Machine-learning estimates, not calculations

ML-r2SCAN+rVV10 run on P6_3/mmc Sm (0001) on a Pm-3m MgPd (110) substrate finished: interface separation energy = 2.29 J m-2
ML-r2SCAN+rVV10 run on P4_2/mnm MoO2 (100) on a P4_2/nmc ZrO2 (100) substrate (remark: this method failed a lab check: work of separation) finished: interface separation energy = 1.17 J m-2
ML-r2SCAN+rVV10 run on Pm-3m FeNi3 (111) on a Pm-3m CuAu3 (111) substrate finished: interface separation energy = 3.21 J m-2
ML-r2SCAN+rVV10 run on P6/mmm YGa2 (0001) on a P-3m1 CaZn2As2 (0001) substrate (remark: this method failed a lab check: work of separation) finished: interface separation energy = 2.44 J m-2